Machine-learning estimates, not calculations

According to ML-predicted HSE06, an As_Hf-O_i pair in monoclinic hafnium oxide (P21/c) has a binding energy (positive if they attract) (As_Hf(-1) + O_i(-2) → As_Hf–O_i(-3)) of 0.22 eV.